Surrogate-model predictions

estimated r2SCAN+rVV10 run on Cu₃VS₄ (110) [P4̄3m]/Ca₃SiO (001) [Pnma] interface finished: work of separation W_sep = 1.63 J/m²
estimated r2SCAN+rVV10 run on Cu₃Au (111) [Pm3̄m]/YMg (110) [Pm3̄m] interface finished: work of separation W_sep = 2.78 J/m²
estimated r2SCAN+rVV10 run on La₂BiO₂ (101) [I4/mmm]/VTc (110) [Pm3̄m] interface finished: work of separation W_sep = 2.31 J/m²
estimated r2SCAN+rVV10 run on Pnma MoGe2(001) on P-6m2 MoP(10-11) finished: work of separation W_sep = 3.51 J/m²
estimated r2SCAN+rVV10 run on P42/mnm TaO2(101) on R-3c Al2O3(0001) (remark: this method failed a lab check: work of separation) finished: work of separation W_sep = 1.6 J/m²
estimated r2SCAN+rVV10 run on Sc₃InN (110) [Pm3̄m]/PbSe (110) [Fm3̄m] interface (remark: this method failed a lab check: work of separation) finished: work of separation W_sep = 2.09 J/m²
estimated r2SCAN+rVV10 run on F-43m SiC(111)A on R-3m CuGaO2(01-12) finished: work of separation W_sep = 2.38 J/m²
estimated r2SCAN+rVV10 run on LiF (100) [Fm3̄m]/NaInS₂ (101̄4) [R3̄m] interface finished: work of separation W_sep = 0.32 J/m²
estimated r2SCAN+rVV10 run on TaO₂ (110) [P4₂/mnm]/BaS₃ (001) [P4̄2₁m] interface (remark: this method failed a lab check: work of separation) finished: work of separation W_sep = 1.81 J/m²
estimated r2SCAN+rVV10 run on FeAl₆ (100) [Cmcm]/CoSi (110) [P2₁3] interface finished: work of separation W_sep = 2.98 J/m²
estimated r2SCAN+rVV10 run on BaMoO₃ (100) [Pm3̄m]/Pt₂Si (112) [I4/mmm] interface finished: work of separation W_sep = 1.78 J/m²
estimated r2SCAN+rVV10 run on Fd-3m PrPt2(100) on I41md NbP(103) finished: work of separation W_sep = 2.77 J/m²
estimated r2SCAN+rVV10 run on PdCoO₂ (0001) [R3̄m]/InP (111)A [F4̄3m] interface (remark: this method failed a lab check: work of separation) finished: work of separation W_sep = 3.32 J/m²
estimated r2SCAN+rVV10 run on Mo (111) [Im3̄m]/Nb₅N₆ (0001) [P6₃/mcm] interface finished: work of separation W_sep = 3.02 J/m²
estimated r2SCAN+rVV10 run on P63/mmc Re(10-10) on Fm-3m AgBr(100) (remark: this method failed a lab check: work of separation) finished: work of separation W_sep = 1.61 J/m²
estimated r2SCAN+rVV10 run on Ho₂O₂Se (0001) [P3̄m1]/BaO₂ (001) [I4/mmm] interface finished: work of separation W_sep = 0.57 J/m²